Properties predicted by machine learning for real and hypothetical materials:

When amorphous SiBaOxNy (Si:Ba = 92:8, O:N = 51:49) is calculated with ML-r²SCAN (remark: a learned potential made the glass), the ε(0) is 7.19.

When amorphous Sb19Sn5Te55Se21 is calculated with ML-r²SCAN (remark: a learned potential made the glass), the ε(0) is 38.0.

When amorphous Hf₀.₇Si₀.₁₆Ga₀.₁₄O₁.₉₃ is calculated with ML-r²SCAN (remark: a learned potential made the glass), the ε(0) is 14.8.

When amorphous As₀.₀₃Sb₀.₂₅Se₀.₁S₀.₆₂ is calculated with ML-r²SCAN (remark: a learned potential made the glass), the ε(0) is 15.1.

When amorphous Hf₀.₄₅W₀.₃₈La₀.₀₉Ta₀.₀₈O₂.₃₇₅ is calculated with ML-r²SCAN (remark: a learned potential made the glass), the ε(0) is 14.2.

When amorphous Si90Ca10 oxynitride with 37% N is calculated with ML-r²SCAN (remark: a learned potential made the glass), the ε(0) is 6.53.

We ran ML-r²SCAN on amorphous In₀.₆₇Si₀.₂Ga₀.₁₃O₁.₆ (remark: a learned potential made the glass) and found that its ε(0) is 12.9.

We ran ML-r²SCAN on amorphous Si₀.₆₆Mg₀.₁₇Sn₀.₁₇O₁.₈₃ (remark: a learned potential made the glass) and found that its ε(0) is 6.19.

When amorphous Ta₀.₇₇Ba₀.₂₃O₂.₁₅₅ is calculated with ML-r²SCAN (remark: a learned potential made the glass), the ε(0) is 17.0.

When a-Sn22.5Ga5.9Hf4.8In1.4O65.5 is calculated with ML-r²SCAN (remark: a learned potential made the glass), the ε(0) is 14.8.

When amorphous La₀.₆₁Ga₀.₂₁Nb₀.₁₈O₁.₆₈ is calculated with ML-r²SCAN (remark: a learned potential made the glass), the ε(0) is 22.4.

We ran ML-r²SCAN on a-Si27.7P2.7B2La1O66.6 (remark: a learned potential made the glass) and found that its ε(0) is 4.20.

When amorphous Ca₀.₈₅Si₀.₁₅O₁.₁₅ is calculated with ML-r²SCAN (remark: a learned potential made the glass), the ε(0) is 12.6.

When amorphous B-H-N (16 at.% H and 5 at.% N, balance B, 1.426 g/cc) is calculated with ML-r²SCAN (remark: a learned potential made the glass), the ε(0) is 7.32.

We ran ML-r²SCAN on amorphous Ga₀.₇₅In₀.₁₃Sn₀.₁₂O₁.₅₆ (remark: a learned potential made the glass) and found that its ε(0) is 12.4.

We ran ML-r²SCAN on amorphous Si₀.₈₄Hf₀.₁₆O₂ (remark: a learned potential made the glass) and found that its ε(0) is 4.96.

When amorphous Si₀.₄₉Mg₀.₃₂Zr₀.₁₉O₁.₆₈ is calculated with ML-r²SCAN (remark: a learned potential made the glass), the ε(0) is 8.6.

When amorphous Al₀.₇₄Si₀.₂₃P₀.₀₃O₁.₆₄₅ is calculated with ML-r²SCAN (remark: a learned potential made the glass), the ε(0) is 7.13.

When amorphous Co91C9 oxide is calculated with ML-r²SCAN (remark: a learned potential made the glass), the ε(0) is 12.8.

When amorphous Sn₀.₃₄In₀.₃₃Ga₀.₂₁Ge₀.₁₂O₁.₇₃ is calculated with ML-r²SCAN (remark: a learned potential made the glass), the ε(0) is 13.9.

We ran ML-r²SCAN on amorphous In₀.₆₄Si₀.₂₄Sn₀.₁₂O₁.₆₈ (remark: a learned potential made the glass) and found that its ε(0) is 12.8.

When amorphous Pb₀.₃₅Te₀.₂₈Se₀.₃₇ is calculated with ML-r²SCAN (remark: a learned potential made the glass), the ε(0) is 32.4.

We ran ML-r²SCAN on amorphous La17Se83 (remark: a learned potential made the glass) and found that its ε(0) is 15.1.

When amorphous Y₀.₅₅Hf₀.₄₅O₁.₇₂₅ is calculated with ML-r²SCAN (remark: a learned potential made the glass), the ε(0) is 19.1.

We ran ML-r²SCAN on amorphous Ti₀.₅₇Ba₀.₄₃O₁.₅₇ (remark: a learned potential made the glass) and found that its ε(0) is 16.9.

When amorphous ZrLaOxNy (Zr:La = 83:17, O:N = 69:31) is calculated with ML-r²SCAN (remark: a learned potential made the glass), the ε(0) is 27.4.

We ran ML-r²SCAN on amorphous B₀.₅₅Al₀.₂₈Si₀.₁₇O₁.₅₈₅ (remark: a learned potential made the glass) and found that its ε(0) is 4.41.

We ran ML-r²SCAN on amorphous Sn63Ga19Al18 oxide (remark: a learned potential made the glass) and found that its ε(0) is 13.3.

When amorphous C-Si-H (32 at.% Si and 32 at.% H, balance C, 2.383 g/cc) is calculated with ML-r²SCAN (remark: a learned potential made the glass), the ε(0) is 8.0.

When amorphous Al51Ti29Mg20 oxide is calculated with ML-r²SCAN (remark: a learned potential made the glass), the ε(0) is 13.2.

We ran ML-r²SCAN on amorphous In₀.₄₉Te₀.₃₉Ga₀.₁₂O₁.₆₉₅ (remark: a learned potential made the glass) and found that its ε(0) is 16.2.

When amorphous Sn₀.₄₅Zn₀.₃₅In₀.₂O₁.₅₅ is calculated with ML-r²SCAN (remark: a learned potential made the glass), the ε(0) is 15.0.